Machine-learning estimates, not calculations

Crystal  Theory  Remark  Interfacial work of separation [J/m²]
tetragonal ZnGeAs2(110) with a tetragonal Zr2Si(001) overlayer  ML-estimated r²SCAN+rVV10  this method failed a lab check: work of separation  2.96
Ga(010)–tetragonal zirconia-type HfO2(001) interface  ML-estimated r²SCAN+rVV10  this method failed a lab check: a work of adhesion's change between two substrates  0.9